Machine-learning estimates, not calculations

| compound | method | remark | work of separation [J/m2] |
|---|---|---|---|
| Fm-3m TaN(100) on P-4m2 CdZnTe2(112) [zincblende (110)] | ML-predicted r2SCAN+rVV10 | this method failed a lab check: work of separation | 0.81 |
| Fd-3m ZrMo2(110) on Fd-3m YRh2(110) | ML-predicted r2SCAN+rVV10 | - | 5.42 |
| Fd-3m LaPt2(111) on P-3m1 BaMg2Sb2(0001) | ML-predicted r2SCAN+rVV10 | this method failed a lab check: work of separation | 1.61 |
| NiSi(001) [Pnma]/Ca4Sb2O(001) [I4/mmm] | ML-predicted r2SCAN+rVV10 | this method failed a lab check: work of separation | 1.3 |
| ZrTe(11-20) [P-6m2]/MgO(100) [Fm-3m] | ML-predicted r2SCAN+rVV10 | this method failed a lab check: work of separation | 0.36 |
| Ta2N(11-2-1) [P-31m]/Na(110) [Im-3m] | ML-predicted r2SCAN+rVV10 | - | 1.24 |
| Ag(111) [Fm-3m]/Pd(100) [Fm-3m] | ML-predicted r2SCAN+rVV10 | - | 2.96 |
| AuBr(001) [P42/ncm]/PbTiO3(100) [Pm-3m] | ML-predicted r2SCAN+rVV10 | - | 0.34 |
| Ag(111)/AlF3(11−20) (rhombohedral trifluoride type) stack | ML-predicted r2SCAN+rVV10 | this method failed a lab check: a work of adhesion's change between two substrates | 0.28 |
| VIr3(100) [Pm-3m]/TiRu(111) [Pm-3m] | ML-predicted r2SCAN+rVV10 | - | 5.45 |
| TiSi2(111) [Fddd]/Ir(100) [Fm-3m] | ML-predicted r2SCAN+rVV10 | - | 5.09 |
| LiPd(0001) [P-6m2]/Hf5Al3N(10-10) [P63/mcm] | ML-predicted r2SCAN+rVV10 | - | 3.83 |
| La(111)/LaPO4(010) (monazite type) stack | ML-predicted r2SCAN+rVV10 | this method failed a lab check: a work of adhesion's change between two substrates | 0.96 |
| In(110) [I4/mmm]/ScSi(111) [Cmcm] | ML-predicted r2SCAN+rVV10 | - | 1.39 |
| PrScO3(101) [Pnma]/MgS(100) [Fm-3m] | ML-predicted r2SCAN+rVV10 | - | 1.13 |
| Pmc21 AlGaN2(010) [wurtzite (10-10)] on I4/mcm CsN3(110) | ML-predicted r2SCAN+rVV10 | - | 0.21 |